These calculated values have been blurred a little, so none is exact.

The approximate HSE number for the 3D migration barrier of vacancy-mediated beryllium diffusion on the zinc sublattice in wurtzite ZnO (2- charge state) is about 1.6 eV.
Modelling diffusion of interstitial cobalt in monoclinic HfO2 (2+ charge state, unpaired electrons: 1) (remark: If the spin changes on the way, to 3 unpaired electrons, the barrier in r2SCAN could be as low as 3.10 eV; If the spin changes on the way, to 3 unpaired electrons, the barrier in HSE06 could be as low as 2.89 eV) with approximate r²SCAN, one finds that the migration barrier height along [1 0 1] is about 3.4 eV.
Within approximate HSE, the 3D migration barrier for diffusion of interstitial germanium in zincblende GaP (2+ charge state) comes to 1.01 eV.
Here the 3D migration barrier for vacancy-mediated gallium diffusion on the ruthenium sublattice in hcp Ru is given by approximate r²SCAN as 2.28 eV.
If you need the migration barrier height along [1 0 0] for diffusion of interstitial potassium in polar orthorhombic HfO2 (1+ charge state), approximate r²SCAN gives 1.40 eV.
Method: approximate r²SCAN; property: migration barrier in the (0 0 1) plane; structure: diffusion of interstitial nitrogen in bulk 2H-WSe2 (1- charge state); value: about 3.0 eV.
The value we adopt for the approximate HSE 3D migration barrier of diffusion of interstitial nitrogen in zincblende InP (neutral charge state, unpaired electrons: 1) (remark: In r2SCAN, at the highest saddle, a mostly filled level lies 0.20 eV above the host's conduction edge, so with that method's gap the defect may not hold this charge there) is about 1.4 eV.
